* HfIrGe2 [Immm]: ML-DFT (r2SCAN) formation energy per atom -0.61 eV/atom
* InP/Hg0.4375Cd0.5625S0.625Se0.375 on GaSb(001): ML-HSE06 with spin–orbit coupling (remark: this method failed a lab check) CBM of Hg0.4375Cd0.5625S0.625Se0.375 relative to InP -0.53 eV
* tetragonal CdZnTe2(100) [zincblende (110)] grown on orthorhombic LaAsTe(101): ML-r2SCAN+rVV10 with HSE06 band edges VBM of CdZnTe2 relative to LaAsTe -0.47 eV
* Ca2ZnSb2O8 [P21/m]: ML-r2SCAN+rVV10 conduction-band effective mass 0.41 mₑ